Machine-learning estimates for materials that may not exist:

Formula & Symmetry & Theory & Crystal binding energy relative to isolated atoms [eV/atom] \\
\hline
Ti4Zn6CuRh & R3 & ML-r²SCAN & 3.38 \\
Zr2Co3In & P6_3/mmc & ML-r²SCAN & 4.85 \\
Ga2BSb3O12 & R32 & ML-r²SCAN & 4.77 \\
BeZnCd2S4 & R-3 & ML-r²SCAN & 3.31 \\
MgMoB4 & P6/mmm & ML-r²SCAN & 5.68 \\
TiPdAl2 & P4/mmm & ML-r²SCAN & 4.65 \\
Li5Cd7 & P3_121 & ML-r²SCAN & 1.67 \\
YTiMn & I212121 & ML-r²SCAN & 4.03 \\
RhTi2Ge4 & C2/m & ML-r²SCAN & 4.80 \\
Ba2Sr9CaTi12O36 & P21/c & ML-r²SCAN & 6.47 \\
Na4ZnP2 & R-3m & ML-r2SCAN+rVV10 & 2.38 \\
TlSn2O & I4/mmm & ML-r2SCAN+rVV10 & 3.55 \\